According to ML-r2SCAN+rVV10, the ζ-Fe2N-type V2C(111)/Ir(001) interface (remark: this method failed a lab check) has a work of separation of 5.10 J/m².

According to ML-r2SCAN+rVV10, Fe(110) on IrO2(100) (rutile structure) (remark: this method failed a lab check) has a work of separation of 4.12 J/m².

According to ML-r2SCAN+rVV10, La(001) on Si3N4(10−10) (α-silicon nitride structure) (remark: this method failed a lab check) has a work of separation of 3.14 J/m².

According to ML-r2SCAN+rVV10, the BaO-terminated cubic perovskite-type BaSnO3(001)/Pd(001) interface (remark: this method failed a lab check) has a work of separation of 0.99 J/m².

According to ML-r2SCAN+rVV10, the Co2Si-type Ni2Si(101)/Pd(001) interface (remark: this method failed a lab check) has a work of separation of 4.02 J/m².

At the ML-r2SCAN+rVV10 level, Au(001) on WB(112) (α-MoB structure) (remark: this method failed a lab check) shows a work of separation of 2.72 J/m².

According to ML-r2SCAN+rVV10, the K-terminated cubic perovskite-type KMgF3(001)/TiN(001) interface (remark: this method failed a lab check) has a work of separation of 0.31 J/m².

At the ML-r2SCAN+rVV10 level, the thortveitite-type Y2Si2O7(111)/Pd(001) interface (remark: this method failed a lab check) shows a work of separation of 1.03 J/m².